Machine-learning estimates, not calculations

surrogate r2SCAN+rVV10 run on MgAg (111) (Pm3̄m) grown on RuB₂ (110) (Pmmn) finished: ideal work of separation = 2.44 J m⁻²
surrogate r2SCAN+rVV10 run on LaRh₂ (111) (Fd3̄m) grown on Mo (100) (Im3̄m) finished: ideal work of separation = 3.56 J m⁻²
surrogate r2SCAN+rVV10 run on Pa-3 RuTe2(110) on P-3m1 Tm2O2S(0001) finished: ideal work of separation = 0.56 J m⁻²
surrogate r2SCAN+rVV10 run on Na₂HgO₂ (001) (I4/mmm) grown on TiS₃ (101̄) (P2₁/m) finished: ideal work of separation = 0.34 J m⁻²